Neural-network predictions for possibly hypothetical materials

[ML-r2SCAN] Ca₃Ta/a-SiO₂ interface (remark: a learned potential made the glass; this method failed a lab check): effective metal work function = 2.98 eV
[ML-r2SCAN] GaSn/a-HfO₂ interface, with 4.5 O/nm² at the interface (remark: a learned potential made the glass; this method failed a lab check): effective metal work function = 4.51 eV
[ML-r2SCAN] Ta₃Ir/a-ZrO₂ interface (remark: a learned potential made the glass; this method failed a lab check): effective metal work function = 3.95 eV
[ML-r2SCAN] crystalline NiSrC₂/a-Al₂O₃ interface (remark: a learned potential made the glass; this method failed a lab check): effective metal work function = 3.50 eV